Estimates, from a fitted model

Table. ML-estimated thermal conductivity [W/(m K)].
Ta2NiS6, 8
RbZn0.95Mg0.05F3, 4.0
CsSm2Ag3Se5, 0.51
Cu3NbS3.3Se0.7, 2.9
Mn0.1Hg0.9Te, 0.75
InMoAs3, 3.5
KSBi, 6.5
Te3BAg3, 0.44